crystal, symmetry, theory, rigidity modulus [GPa]
rhombohedral LaPTeY, "R3m, no. 160", ML-r2SCAN+rVV10, 44
monoclinic BO₃Y, "C2/c, no. 15", ML-DFT (r2SCAN), 96
tetragonal MgPd₂Pr₂, "P4/mbm, no. 127", ML-DFT (r2SCAN), 24
tetragonal Ir₂₇Si₂₅Sr₅Zn₁₈, "P4/m, no. 83", ML-DFT (r2SCAN), 76
orthorhombic InSTeZr, "Pmma, no. 51", ML-DFT (r2SCAN), 19
Hf4Zr8Cu9, P63/m, ML-DFT (r2SCAN), 40
InTiCo2Al2, I-42d, ML-DFT (r2SCAN), 60
orthorhombic InMgNi, "Fddd, no. 70", ML-DFT (r2SCAN), 36
Ti6NbMn2, C2/m, ML-DFT (r2SCAN), 53
tetragonal IrRhSnTiZn, "P4/mbm, no. 127", ML-DFT (r2SCAN), 60
tetragonal GeNiRuV, "I4̄m2, no. 119", ML-DFT (r2SCAN), 70
tetragonal B₂Ir₃Mg₃Se, "P4₂/mcm, no. 132", ML-DFT (r2SCAN), 77
Ni8Zn2In, C2/m, ML-DFT (r2SCAN), 67
monoclinic Cl₅N₃Nb₄SnTi₂, "Cm, no. 8", ML-r2SCAN+D4, 25
rhombohedral ordered AgTa₀.₅Nb₀.₅O₃, "R3, no. 146", ML-r2SCAN+rVV10, 36
monoclinic Cr₇Se₈, "C2/m, no. 12", ML-r2SCAN+rVV10, 36
triclinic RaFe₂O₃(OMg)₂·9H₂O, "P1̄, no. 2", ML-r2SCAN+U+rVV10, 17
Ca3Mg2Ga4Sn4P2, C2/m, ML-DFT (r2SCAN), 26
orthorhombic CS₂Y₄, "Cmmm, no. 65", ML-DFT (r2SCAN), 54
monoclinic Mn₄Se₁₄SnTh₂, "Pc, no. 7", ML-r2SCAN+rVV10, 20
tetragonal AuCu₃Mg₄, "P4/mmm, no. 123", ML-DFT (r2SCAN), 39
rhombohedral B₉Pm₁₂Te₂₃, "R3m, no. 160", ML-DFT (r2SCAN), 22
trigonal CoSc₃TiY₃Zn₂, "P3, no. 143", ML-DFT (r2SCAN), 32
monoclinic AlCa₂LiSi₂, "P2₁/m, no. 11", ML-DFT (r2SCAN), 41